Estimates for ideal, clean interfaces

formula & theory & remark & interfacial work of separation [J/m²] \\
\hline
Pnma NdBO3(101) on I4/mmm Sr4As2O(001) & ML-r²SCAN+rVV10 & - & 1.15 \\
TiGa₃(101)/Mo₃Te₄(01-12) & ML-r²SCAN+rVV10 & - & 1.44 \\
HfB₁₂(111)/FeGa₃(111) & ML-r²SCAN+rVV10 & this method failed a lab check: work of separation & 3.04 \\
Pnma SrSnO3(010) on Fm-3m CaS(100) & ML-r²SCAN+rVV10 & - & 2.06 \\
LaMg₃(100)/Be(0001) & ML-r²SCAN+rVV10 & - & 2.11 \\
Mo₂C(101) with a Mg(0001) overlayer & ML-r²SCAN+rVV10 & this method has passed no lab check, and failed one on pairs that react & 2.63 \\
Fm-3m Ag(110) on I4/mcm Mo5Ge3(110) & ML-r²SCAN+rVV10 & - & 2.42 \\
PtIn₂(111)/Ag(111) & ML-r²SCAN+rVV10 & - & 1.62 \\